β-AlxIn1−xGaO3 (x = 0.75)/β-(AlxGa1−x)2O3 (x = 0.375) interface, coherently strained to (−201)-oriented β-Al0.5Ga1.5O3 by an ML model of a dielectric-dependent hybrid+SOC (remark: this method failed a lab check) => conduction band offset (β-Al0.75Ga1.25O3 relative to β-Al0.75In0.25GaO3) 0.09 eV